Values estimated by a neural network.

Formula	Symmetry	System	Functional	Remark	Result
CsCuCl3	No. 15	-	ML-r²SCAN+rVV10	-	mean electron effective mass 14.5 m_e
Sc3BSe6	P63/m	Sc on Se's site, in the growth that favours it most	ML-r²SCAN+rVV10 with HSE06 band edges	further charges may be stable	formation energy with Fermi level in mid gap 3.55 eV
I-4 Cu2ZnGeTe4(001) on F-43m CdS(110)	-	-	ML-r²SCAN+rVV10 with HSE06 band edges	-	valence offset (film less substrate) 1.49 eV
Cu2Au2PtO6	No. 12	-	ML-r²SCAN+U	-	predicted band gap 0.05 eV
GeAsN3	No. 4	-	ML-r²SCAN	-	formation energy 0.14 eV/atom
NaNp4Tl3S8	No. 194	-	ML-r²SCAN+rVV10	-	hole mass 2.07 m_e
Bi0.45Si0.39Mg0.16O1.615 glass	-	-	ML-r²SCAN+rVV10	a learned potential made the glass	formation energy -2.27 eV/atom
CrCd4In7Sn4P16 (102)	No. 82	-	ML-r²SCAN+rVV10	-	surface energy 0.85 J/m2
ThTe2I2 homobilayer	-	-	ML-r²SCAN+rVV10	this method failed a lab check	work of separation 0.214 J/m²
BiVO4	Pnc2	-	ML-r²SCAN	-	electronic permittivity by r2SCAN 6.09
Rh2Sn on BAs(001)	-	-	ML-r²SCAN	-	interface energy 0.64 J/m²
BiGaSe3	No. 11	-	ML-r²SCAN+rVV10	-	hole mass 0.83 m_e
R3m MoS2(0001)/Ia-3 Y2O3(110) junction	-	-	ML-r²SCAN+rVV10 with HSE06 band edges	-	valence offset (film less substrate) 0.63 eV
YZr3	P63/mmc	(0001) surface	ML-RPBE	-	adsorption energy of O by RPBE -3.22 eV
Fm-3m VN(100) contact to Cmc21 Si2N2O(010), fit 2	-	-	ML-r²SCAN+rVV10 with HSE06 band edges	this method failed a lab check	electron barrier 4.20 eV
Sc5AsAl4 (010)	No. 71	-	ML-r²SCAN	-	work function 3.81 eV
amorphous In0.7La0.3O1.5 on 4H-SiC	-	-	ML-r²SCAN with hybrid band edges	a learned potential made the glass; this method failed a lab check	electron barrier -1.79 eV
NaSm2YS8	Pmma	-	ML-r²SCAN+rVV10	-	shear modulus 36.0 GPa
Cd3PoSe2	C2/c	-	ML-r²SCAN+rVV10	-	bulk modulus 48.6 GPa
CsSmMgSe3 (011)	No. 63	-	ML-r²SCAN+rVV10	-	surface energy 0.48 J/m2
C9H8ClNO3	No. 2	-	ML-HSE	-	electronic permittivity 2.95
ZnScInS4	P4322	(210) surface	ML-r²SCAN+rVV10	-	surface energy 0.78 J/m2
LiB13C2	No. 74	nitrogen substituting for carbon	ML-HSE	further charges may be stable	transition level above valence band (+1/0) 1.48 eV
CaZr5O11	No. 63	antisite calcium on the zirconium sublattice, growth conditions giving the lowest defect formation energy	ML-r²SCAN with HSE06 band edges	further charges may be stable	formation energy with Fermi level in mid gap 0.70 eV
amorphous Ge35Si13S52	-	-	ML-r²SCAN+D3	a learned potential made the glass	predicted gap without tail states 1.87 eV
CaMg2Sn3Te3O18	No. 5	-	ML-r²SCAN	-	mean lattice thermal conductivity with one isotope of each element at 300 K by the Boltzmann equation in r2SCAN 6.3 W/(m K)
crystalline Ga3Zr on amorphous HfO2 with 7 O/nm² between them	-	-	ML-r²SCAN	a learned potential made the glass	unrelaxed work of separation 3.30 J/m²
Ba3Hf/ZrO2 stack	-	-	ML-r²SCAN	a learned potential made the glass; this method failed a lab check	effective work function 3.55 eV
Cmcm SrSn(010) with an I41md NbAs(101) overlayer	-	-	ML-r²SCAN+rVV10	this method failed a lab check	work of separation 1.48 J/m²
F-43m AlP(100) with a Fddd TiSi2(111) overlayer, fit 2	-	-	ML-r²SCAN+rVV10	this method failed a lab check	work of separation 1.81 J/m²
Mg9Cu3Pd4Rh5 (001)	No. 38	-	ML-r²SCAN	-	work function 4.18 eV
Sr3Cu2Fe2O5Se2 (001)	No. 139	from the bulk band edges	ML-r²SCAN	-	ionization energy 5.07 eV